Surrogate-model predictions

{"formula": "cassiterite (tin(IV) oxide)", "case": "F_i-Ta_Sn associate", "xc": "estimated hybrid DFT (HSE06)", "binding energy (positive if they attract) (Fermi level at the valence band's top) [eV]": 0.05}
{"formula": "indium gallium zinc oxide", "sg": "#10", "case": "W_In-Nb_Ga associate, alloy in an ordered configuration", "xc": "ML-hybrid DFT (HSE06)", "binding energy (positive if they attract) (Fermi level at the conduction band's bottom) [eV]": -0.29}
{"formula": "gallium mononitride", "case": "Sn_Ga-Li_Ga associate", "xc": "ML-estimated hybrid DFT (HSE06)", "binding energy (positive if they attract) (between neutral defects) [eV]": 3.23}
{"formula": "θ-aluminum(III) oxide", "case": "Re_Al-Mg_Al associate", "xc": "ML-predicted hybrid DFT (HSE06)", "binding energy (positive if they attract) (Mg_Al(-1) + Re_Al(+1) → Mg_Al–Re_Al(0)) [eV]": 0.6}
{"formula": "zinc-blende boron nitride", "case": "Be_i-Sr_B associate", "xc": "ML-hybrid DFT (HSE06)", "binding energy (positive if they attract) (Sr_B(-1) + Be_i(0) → Sr_B–Be_i(-1)) [eV]": 1.04}
{"formula": "zinc-blende GaAs", "sg": "F-43m", "case": "Zn on Ga's site next to interstitial Na", "xc": "ML-predicted hybrid DFT (HSE06)", "binding energy (positive if they attract) (Fermi level at the valence band's top) [eV]": 0.4}
{"formula": "zinc-blende ZnS", "sg": "#216", "case": "C_i-As_S associate", "xc": "surrogate hybrid DFT (HSE06)", "binding energy (positive if they attract) (Fermi level at the conduction band's bottom) [eV]": -0.79}
{"formula": "elemental silicon", "case": "Na_i-Sb_Si associate", "xc": "ML-predicted hybrid DFT (HSE06)", "binding energy (positive if they attract) (Fermi level at mid-gap) [eV]": -0.39}
{"formula": "monoclinic hafnium(IV) oxide", "case": "Lu_Hf-Al_Hf associate", "xc": "ML-predicted hybrid DFT (HSE06)", "binding energy (positive if they attract) (Fermi level at the conduction band's bottom) [eV]": -0.01}
{"formula": "magnesium monoxide", "case": "N_i-Cl_O associate", "xc": "ML-predicted hybrid DFT (HSE06)", "binding energy (positive if they attract) (between neutral defects) [eV]": 3.9}
{"formula": "monoclinic gallium sesquioxide", "case": "Cl_i-Zr_Ga associate", "xc": "ML-hybrid DFT (HSE06)", "binding energy (positive if they attract) (between neutral defects) [eV]": 1.51}
{"formula": "ZnO", "case": "Zn self-interstitial next to B replacing Zn", "xc": "surrogate hybrid DFT (HSE06)", "binding energy (positive if they attract) (B_Zn(+1) + Zn_i(+2) + 2 e⁻ → B_Zn–Zn_i(+1)) [eV]": 0.89}
{"formula": "2H-MoS2", "sg": "P63/mmc", "case": "Na on Mo's site next to Ti on Mo's site", "xc": "surrogate hybrid DFT (HSE06)", "binding energy (positive if they attract) (Fermi level at the valence band's top) [eV]": 0.89}
{"formula": "2H-tungsten(IV) selenide", "case": "C_i-B_W associate", "xc": "ML-predicted hybrid DFT (HSE06)", "binding energy (positive if they attract) (B_W(-2) + C_i(+1) → B_W–C_i(-1)) [eV]": 3.26}
{"formula": "m-zirconium(IV) oxide", "case": "Zr_O-Cl_O associate", "xc": "ML-estimated hybrid DFT (HSE06)", "binding energy (positive if they attract) (Cl_O(+1) + Zr_O(+1) → Cl_O–Zr_O(+2)) [eV]": 0.47}
{"formula": "bixbyite In2O3", "sg": "Ia-3", "case": "interstitial Mn next to interstitial O", "xc": "ML-predicted hybrid DFT (HSE06)", "binding energy (positive if they attract) (Mn_i(0) + O_i(0) → Mn_i–O_i(0)) [eV]": 1.74}
{"formula": "α-quartz silicon(IV) oxide", "case": "O_i-Nb_Si associate", "xc": "surrogate hybrid DFT (HSE06)", "binding energy (positive if they attract) (Fermi level at the valence band's top) [eV]": -0.54}
{"formula": "C", "sg": "Fd-3m", "case": "interstitial F next to interstitial Ni", "xc": "surrogate hybrid DFT (HSE06)", "binding energy (positive if they attract) (Fermi level at the conduction band's bottom) [eV]": -0.03}
{"formula": "hafnium zirconate", "sg": "#7", "case": "Zr_Hf-Ca_Zr associate, alloy in an ordered configuration", "xc": "ML-estimated hybrid DFT (HSE06)", "binding energy (positive if they attract) (between neutral defects) [eV]": 0.14}
{"formula": "zircon-type hafnium(IV) silicate", "case": "S_O-Nb_Si associate", "xc": "estimated hybrid DFT (HSE06)", "binding energy (positive if they attract) (between neutral defects) [eV]": 0.57}
{"formula": "germanium", "case": "complex formed by a vanadium interstitial defect and substitutional Zn", "xc": "estimated hybrid DFT (HSE06)", "binding energy (positive if they attract) (Zn_Ge(-2) + vanadium_i(+2) + h⁺ → Zn_Ge–vanadium_i(+1)) [eV]": 1.49}
{"formula": "A-lanthanum sesquioxide", "case": "Cl_O-Cl_O associate", "xc": "surrogate hybrid DFT (HSE06)", "binding energy (positive if they attract) (Cl_O(+1) + Cl_O(+3) → Cl_O–Cl_O(+4)) [eV]": 0.15}
{"formula": "bixbyite yttrium sesquioxide", "case": "Ta_Y-Lu_Y associate", "xc": "ML-predicted hybrid DFT (HSE06)", "binding energy (positive if they attract) (Lu_Y(0) + Ta_Y(0) → Lu_Y–Ta_Y(0)) [eV]": 0.13}
{"formula": "4H-carborundum", "case": "complex formed by a vanadium dopant on a Si site and a Sb dopant on a C site", "xc": "estimated hybrid DFT (HSE06)", "binding energy (positive if they attract) (Fermi level at the valence band's top) [eV]": 0.6}